Rough figures, taken from calculations and perturbed at random.

In approximate r²SCAN (VASP, relaxed), the impurity segregation energy from the bulk associated with selenium incorporated in the film on the silicon site surrounded by 2 titanium and 3 silicon atoms (site 1) in sample 2 of silicon contacted with amorphous Ti0.33Si0.67 is about -1.86 eV.
This section concerns cubic CsPbF3(110) covered by cubic Ca(110) (remark: this method failed a lab check: a barrier's change between two metals on one substrate), whose hole injection barrier in approximate r²SCAN+rVV10 with HSE06 band edges is about 2.06 eV.
We consider Ta with La in solid solution (650 K), for which the approximate DFT (r2SCAN) E_seg,min is -1.2 eV.
With the approximate r²SCAN with HSE06 band edges functional, the hole injection barrier for Re3Ir on amorphous ZrO2 (remark: a learned potential made the glass; doubtful) works out to about 2.8 eV.
Applied to the P_N–Li_Ga complex in α-gallium(III) nitride (remark: Li_Ga–P_N(+4) can rearrange into a lower defect; Li_Ga–P_N(+4) has rearranged away from the named sites; Li_Ga–P_N(+2) can rearrange into a lower defect; Li_Ga–P_N can rearrange into a lower defect), approximate hybrid DFT (HSE06) gives the transition level (4+/2+) below E_c as about 3.49 eV.
Within the approximate hybrid DFT (HSE06) approximation, the metastable transition level (5-/6-) below E_c for the Zn_Al–C_Al complex in corundum (aluminium oxide) (remark: C_Al–Zn_Al(-6) has rearranged away from the named sites; the host may rearrange around C_Al–Zn_Al(-6); C_Al–Zn_Al(-6) may not be converged) takes the value about 1.93 eV.
For the In_Zn–Cu_Zn complex in wurtzite zinc(II) oxide, the binding energy E_b (> 0 is attractive) for neutral pair from neutral constituents at the approximate hybrid DFT (HSE06) level of theory is 0.3 eV.
For the Zn_Al–O_N complex in 2H-aluminum nitride, the approximate hybrid DFT (HSE06) binding energy E_b (> 0 is attractive) for neutral pair from neutral constituents is about 5.01 eV.
Note that the approximate r²SCAN (VASP, on a learned potential's structure, cutoff ev: 450, mesh ang: 32) ΔE_seg per defect for the vacancy-containing Σ3(112) Cu grain boundary (large-volume atomic site vacant, 2-fold supercell) is -0.2 eV.
Next is the H_i–Vac_Zr complex in HfZrO4 (HZO) (Pc, ordered alloy) (remark: the host may rearrange around v_Zr–H_i(0); v_Zr(0) can rearrange into a lower defect; the host may rearrange around v_Zr(0); v_Zr can rearrange into a lower defect), where approximate hybrid DFT (HSE06) puts the binding energy E_b (> 0 is attractive) for neutral pair from neutral constituents at about 5.5 eV.
Note that the approximate hybrid DFT (HSE06) highest transition-state energy among solute hops for vacancy-mediated aluminum diffusion on the hafnium sublattice in polar orthorhombic hafnium dioxide (Pca21, -5 charge state) (remark: The guest and the vacancy have formal charges of one sign, so they may repel, and be kept together only by the definition) is about 1.29 eV.
Our approximate hybrid DFT (HSE06) estimate of the E_mig within the (0 0 1) plane for Co migration by the interstitial mechanism in WSe2 (P63/mmc, bulk 2H, charge 0, unpaired electrons: 1) (remark: At the lowest form or the saddle a carrier is only weakly bound, and spreads over much of the supercell) is 0.58 eV.
The table lists the approximate DFT (r2SCAN) Gibbs free energy of grain boundary segregation for Pd with Mg in solid solution (650 K) as -0.1 eV.
In the approximate DFT (r2SCAN) description of the Vac_Si–Hf_Si complex in α-quartz silicon dioxide (P3221) (remark: Hf_Si–v_Si(-4) can rearrange into a lower defect; Hf_Si–v_Si(-4) has rearranged away from the named sites; Hf_Si–v_Si(-4) may not be converged; Hf_Si–v_Si can rearrange into a lower defect; v_Si(-4) may not be converged), the binding energy E_b (> 0 is attractive) for (Hf_Si-Vac_Si)⁴⁻ formed from Hf_Si⁰ + Vac_Si⁴⁻ is 2.12 eV.
What does approximate DFT (r2SCAN) give for the energy of the lowest-lying structure found with net charge -1 and pair distance 3.64 Å, referenced to the closest pair of the Sc_Al–C_N complex in wurtzite aluminum nitride (P63mc)? -0.10 eV.
Within the approximate DFT (r2SCAN) approximation, the 3D migration energy E_m (upper bound) for Ru migration by the interstitial mechanism in SnO2 (P42/mnm, rutile, charge +3, unpaired electrons: 1) (remark: r2SCAN's barrier changed by -0.32 eV from the smaller supercell to the larger, so it may not be converged in the cell's size; If the spin changes on the way, to 3 unpaired electrons, the barrier in r2SCAN could be as low as 1.95 eV; If the spin changes on the way, to 3 unpaired electrons, the barrier in HSE06 could be as low as 2.03 eV) takes the value about 2.34 eV.
